Learned estimates of DFT results for materials that may not exist (not first-principles results).

According to ML-HSE06 with spin–orbit coupling, the In0.25Ga0.75As0.1875P0.8125–GaAs1−xPx (x = 0.5) heterointerface, coherently strained to (001)-oriented GaAs has an estimated E_g(In0.25Ga0.75As0.1875P0.8125) of 1.84 eV. According to ML-HSE06 with spin–orbit coupling, Si0.5625Ge0.3125Sn0.125/Si0.3125Ge0.6875 on Ge(001) has an estimated E_g(Si0.5625Ge0.3125Sn0.125) of 0.76 eV. According to ML-HSE06 with spin–orbit coupling, the InAs0.1875P0.6875Sb0.125–In0.25Al0.75As0.25Sb0.75 heterointerface, coherently strained to (001)-oriented GaAs has an estimated E_g(InAs0.1875P0.6875Sb0.125) of 0.77 eV. At the ML-HSE06 with spin–orbit coupling level, the GaAs–InxAl1−xAs (x = 0.5625) heterointerface, coherently strained to (001)-oriented InP shows an estimated E_g(GaAs) of 0.66 eV.